ML-r2SCAN predicts that the (011) surface of Pt3Rh2 [C2/m] has a specific surface energy of 2.19 J m-2.

ML-r2SCAN gives Gd and Ge on each other's sites in Gd2Zn6Ge3 [P-62m] (charge: 0) an E_f (close antisite pair) of 3.73 eV.